# ML estimates for known or invented materials

NiAl(110) on MgSiN2(010) (β-NaFeO2 structure) was studied in ML-r2SCAN+rVV10 with HSE06 band edges, where its electron barrier equals 2.91 eV.
CuPd(110) deposited on K-terminated KMgF3(001) was studied in ML-r2SCAN+rVV10 with HSE06 band edges, where its electron barrier equals 5.57 eV.
Cd(0001) deposited on CaO(001) was studied in ML-r2SCAN+rVV10 with HSE06 band edges, where its electron barrier equals 2.73 eV.
Within ML-r2SCAN+rVV10 with HSE06 band edges, Cu3Au(111) deposited on LaAlO3(10−10) is found to have an electron barrier of 2.04 eV.
Within ML-r2SCAN+rVV10 with HSE06 band edges, Ag(111) on NaTaO3(120) (orthorhombic perovskite structure) is found to have an electron barrier of 0.12 eV.
CuZn(110) deposited on TiO2-terminated SrTiO3(001) was studied in ML-r2SCAN+rVV10 with HSE06 band edges, where its electron barrier equals 0.30 eV.
Within ML-r2SCAN+rVV10 with HSE06 band edges, K(110) deposited on SrSnO3(001) is found to have an electron barrier of -0.19 eV.
Ir(001) deposited on LaAlO3(10−14) was studied in ML-r2SCAN+rVV10 with HSE06 band edges, where its electron barrier equals 2.16 eV.
Ir(111) deposited on HfSiO4(101) was studied in ML-r2SCAN+rVV10 with HSE06 band edges, where its electron barrier equals 4.51 eV.
Sb(0001) on TiO2(110) (brookite structure) was studied in ML-r2SCAN+rVV10 with HSE06 band edges, where its electron barrier equals 0.55 eV.
Within ML-r2SCAN+rVV10 with HSE06 band edges, Ga(010) deposited on PbF2(111) is found to have an electron barrier of 2.12 eV.
Ir(001) deposited on 4H-structured SiC(10−10) was studied in ML-r2SCAN+rVV10 with HSE06 band edges, where its electron barrier equals 1.91 eV.
Co(0001) deposited on Zr-terminated SrZrO3(101) was studied in ML-r2SCAN+rVV10 with HSE06 band edges, where its electron barrier equals 2.15 eV.
Na(110) deposited on quartz-structured SiO2(0001) was studied in ML-r2SCAN+rVV10 with HSE06 band edges, where its electron barrier equals 0.83 eV.
Nb(110) deposited on LiGaO2(100) was studied in ML-r2SCAN+rVV10 with HSE06 band edges, where its electron barrier equals 0.94 eV.
Pt(111) deposited on LaAlO3(11−20) was studied in ML-r2SCAN+rVV10 with HSE06 band edges, where its electron barrier equals 2.35 eV.
Within ML-r2SCAN+rVV10 with HSE06 band edges, Co(0001) on LiAlO2(100) (γ-LiAlO2 structure) is found to have an electron barrier of 2.54 eV.
Within ML-r2SCAN+rVV10 with HSE06 band edges, Pt(001) deposited on InTaO4(−111) is found to have an electron barrier of 2.57 eV.
Cu(111) on ZnAl2O4(001) (spinel structure) was studied in ML-r2SCAN+rVV10 with HSE06 band edges, where its electron barrier equals 2.64 eV.
Within ML-r2SCAN+rVV10 with HSE06 band edges, Ta(110) deposited on La2SiO5(100) is found to have an electron barrier of 1.82 eV.
Within ML-r2SCAN+rVV10 with HSE06 band edges, Pd(111) on Sr-ended SrHfO3(010) (orthorhombic perovskite structure) is found to have an electron barrier of 3.20 eV.
CuZn(110) deposited on SrO(110) was studied in ML-r2SCAN+rVV10 with HSE06 band edges, where its electron barrier equals 1.69 eV.
Within ML-r2SCAN+rVV10 with HSE06 band edges, Ga(010) deposited on polar orthorhombic hafnia-structured HfO2(100) is found to have an electron barrier of 1.76 eV.
Within ML-r2SCAN+rVV10 with HSE06 band edges, Ir(001) on LiCl(001) (rock salt structure) is found to have an electron barrier of 4.24 eV.